Task: estimate the ML-r2SCAN result for Hf3Mg (P63/mmc).
Answer: wavelength (dip in reflectance) 599 nm

Q: What does ML-r2SCAN give for Hf3Zr3TiSi8 (No. 166)?
A: The wavelength (dip in reflectance) is 494 nm.